Estimates from a network trained on simulations for real and hypothetical materials (not simulated directly).

## non-crystalline Al₁₅.₄Zr₁₂.₄La₉.₈O₆₂.₅
ML-r²SCAN+rVV10 results
remark: a learned potential made the glass
mass density (ρ): 4.93 g/cm3

## MgHgSn₂As₄ [I4̄, tetragonal], Se-on-As substitution, in the growth limit that most favours this defect
ML-r²SCAN+rVV10 with HSE06 band edges results
remark: further charges may be stable
defect formation energy with E_F halfway between the VBM and CBM: 0.59 eV

## Rb₂Sn₄TeCl₈ [I4/m, tetragonal]
ML-HSEsol results
remark: without LO-TO splitting
top zone-centre optical mode: 256 cm-1

## MnCoSi [C2/m], (110) surface
ML-r2SCAN results
vacuum work function: 4.56 eV

## GeSe (germanium selenide) [Cmc2₁, orthorhombic]
ML-r²SCAN+D4 results
rigidity modulus: 15.8 GPa

## GeP2Se4 [R-3m], (0001) surface
ML-r²SCAN+rVV10 results
ionization energy: 5.21 eV

## Te₂MoWO₁₂ [C2, monoclinic], temperature: 300
ML-r²SCAN+rVV10 results
isotropic average of the lattice thermal conductivity tensor at 300 K without isotopic disorder (phonon Boltzmann equation, r2SCAN meta-GGA): 14.6 W/(m·K)

## CuZn(110)/ML antimony telluride
ML-r²SCAN+rVV10 results
unrelaxed interfacial cleavage energy: 0.82 J m-2

## alpha-tungsten, dilute limit of Sc doping
ML-r2SCAN results
enthalpy of solution from the pure element: 0.17 eV

## amorphous Sb13Se68S19
ML-r²SCAN+rVV10 results
remark: a learned potential made the glass
formation energy: 0.03 eV atom⁻¹

## LaCu2O4 [Cmmm], La migration by the vacancy mechanism, path: the easiest
ML-r²SCAN on a learned potential's paths results
migration energy barrier: 2.80 eV

## PtTe/ML palladium diselenide
ML-r²SCAN+rVV10 with HSE06 band edges results
remark: this method failed a lab check
Schottky barrier Φ_n: 1.10 eV